Estimated by a model fitted to DFT

Ni₃C(101̄4) grown on RuTe₂(100) | estimated r2SCAN+rVV10 (remark: this method failed a lab check: work of separation) | work of separation: 2.34 J/m²
FePt(101) grown on cubic HfO₂(111) | estimated r2SCAN+rVV10 (remark: this method failed a lab check: work of separation) | work of separation: 1.02 J/m²
SrNbO₃(010) grown on YP(100) | estimated r2SCAN+rVV10 | work of separation: 1.96 J/m²
V(110)/ZnTiO₃(101̄4) | estimated r2SCAN+rVV10 (remark: this method failed a lab check: a work of adhesion's change between two substrates) | work of separation: 3.18 J/m²
ThSe(100) grown on HoTl(100) | estimated r2SCAN+rVV10 | work of separation: 1.55 J/m²
Ni₃Ge(110) grown on Pt₂Ge(101̄0) | estimated r2SCAN+rVV10 | work of separation: 3.87 J/m²
CrN(100) grown on InGaSb₂(100) [zincblende (110)] | estimated r2SCAN+rVV10 | work of separation: 0.71 J/m²
CrB₄(101) grown on PdS₂(001) | estimated r2SCAN+rVV10 (remark: this method failed a lab check: work of separation) | work of separation: 1.39 J/m²
PdSb₂(100) grown on Nb(100) | estimated r2SCAN+rVV10 | work of separation: 2.91 J/m²
Ce(111)/Ca-terminated CaSnO₃(010) | estimated r2SCAN+rVV10 (remark: this method failed a lab check: a work of adhesion's change between two substrates) | work of separation: 1.6 J/m²
GeSb₂Te₄(0001) grown on AgGaTe₂(110) | estimated r2SCAN+rVV10 | work of separation: 0.2 J/m²
Li(100) grown on NaF(100) | estimated r2SCAN+rVV10 (remark: this method failed a lab check: work of separation) | work of separation: 0.46 J/m²
Pm-3m MgAu(111) on P42/mnm MnO2(101) | estimated r2SCAN+rVV10 (remark: this method failed a lab check: work of separation) | work of separation: 2.63 J/m²
cubic TaN(100) grown on SnTe(100) | estimated r2SCAN+rVV10 (remark: this method failed a lab check: work of separation) | work of separation: 1.61 J/m²
PdCoO₂(011̄2) grown on Ba₂BiSbO₆(101̄4) | estimated r2SCAN+rVV10 (remark: this method failed a lab check: work of separation) | work of separation: 1.17 J/m²
Ag₂SiS₃(001) grown on BAs(100) | estimated r2SCAN+rVV10 | work of separation: 0.94 J/m²